Estimates, from a fitted model

Columns: ML-estimated melting point T_m [kelvin]; ML-estimated average atomic volume [Å³]; ML-estimated coefficient of thermal conductivity [W m⁻¹ K⁻¹]
Co0.2Mg0.8O: 2352 9.50 10.7
Ni17Sn4: 1436 12.28 35.1
K9Gd3Hg2I22: 779 42.7 0.406
K2Zn(TiSe3)2: 1103 26.1 0.78
In2Ir3TeS: 1447 19.34 3.18
NaSm3F10: 1332 13.23 1.85
Re3As4: 1756 16.43 9.9
Ce5Tl: 1000 32.5 2.10
CoPrRu2: 1475 16.84 12.0
Li2GaRu: 1020 13.91 40.8
ZrGe: 2258 18.64 16.2
Co0.9Ni0.1S1.33: 1347 14.65 5.4
LiW3PbF21: 505 14.44 0.90
Si29Rh2: 1205 17.31 22.2
KO15: 307 14.62 1.42
F: 78.0 15.15 2.33